In place of calculations or measurements, all entries below give a machine-learned model's estimate of what the named method would yield. Some random noise has been added.

Estimated HSE06 predicts the defect-pair binding energy for one Zn atom in place of a host Si atom in the first coordination shell of one Co atom in an interstitial position in SiGe (remark: all defects neutral) to be about 1.7 eV.
For the complex formed when F at an interstitial site joins the Si3V complex in Ge, the interstitial binding energy (relative to the existing neutral cluster and a distant neutral interstitial, positive if bound) at the estimated HSE06 level of theory is 2.4 eV.
Q: What is the estimated HSE06 cumulative binding energy for a cluster of two In and one N substituted next to a vacancy in Ge (remark: all defects neutral)? A: 3.8 eV.
For the total cluster binding energy of a vacancy with two B and one Sb on neighbouring lattice sites in germanium (remark: all defects neutral), estimated HSE06 yields 1.6 eV.
In estimated HSE06, the pairwise binding energy associated with the Ru interstitial directly beside one Cd atom in place of a host Si atom in SiGe (F-43m) (remark: all defects neutral) is about 1.9 eV.
Our estimated HSE06 estimate of the pair binding energy for silicon containing substitutional vanadium on the Si site and a single B interstitial as nearest neighbours (remark: all defects neutral) is about 2.0 eV.
With the estimated HSE06 functional, the binding energy (cost of moving the two defects far apart, all species neutral) for one In atom in place of a host Si atom and the Sr_Ge substitutional defect side by side in SiGe (F-43m) works out to about 0.61 eV.
If estimated HSE06 is used for the first-neighbour pair formed by one Nb atom in an interstitial position and interstitial Ni in SiGe, the resulting binding energy (cost of moving the two defects far apart, all species neutral) is 1.0 eV.
In the case of the 1NN complex of Ta at a site normally held by Ge with the V_Si defect in SiGe (F-43m), the binding energy (energy released when two neutral defects form a neutral pair) from estimated HSE06 is 2.4 eV.
Estimated HSE06 | the first-neighbour pair formed by Ag on the Ge sublattice and a single Na atom replacing Si in SiGe, ordered as zinc blende (the real alloy is random) | pairing energy (isolated neutral defects minus neutral pair, positive if bound) | 1.75 eV
Estimated HSE06 predicts the pairing energy (isolated neutral defects minus neutral pair, positive if bound) for SiGe, ordered as zinc blende (the real alloy is random) with Ba at a site normally held by Ge sitting right next to one C atom in an interstitial position to be 1.4 eV.
If you need the binding energy (drop in energy from two distant neutral defects to one neutral pair) for the nearest-neighbour pair of Ca on the Ge sublattice and Cr occupying one Ge site in SiGe, ordered as zinc blende (the real alloy is random), estimated HSE06 gives 1.0 eV.
Checked the estimated HSE06 pair dissociation energy (energy needed to split the neutral pair into isolated neutral defects) for SiGe containing one Al atom in place of a host Ge atom and substitutional Ni on the Ge site as nearest neighbours and got about 0.2 eV.
Method: estimated HSE06; property: pair binding strength (energy by which the neutral pair lies below its separate neutral constituents); structure: SiGe, ordered as zinc blende (the real alloy is random) with the P-on-Ge substitution sitting right next to N on the Ge sublattice; value: 0.85 eV.
Next is the complex formed when vanadium at an interstitial site joins a vacant site bordered by two Ga in substitutional positions in Si, where estimated HSE06 puts the interstitial detachment energy (cost of moving the added interstitial far from the cluster, all species neutral) at 2.4 eV.
Result for one Al atom in an interstitial position held at the vacancy-dopant cluster AlV in silicon (remark: all defects neutral), estimated HSE06 level, interstitial trapping energy: 4.6 eV.
Checked the estimated HSE06 interstitial binding energy (relative to the existing neutral cluster and a distant neutral interstitial, positive if bound) for interstitial Pd added to a vacancy decorated with three In on adjacent substitutional sites in Si (Fd-3m) and got about 2.0 eV.
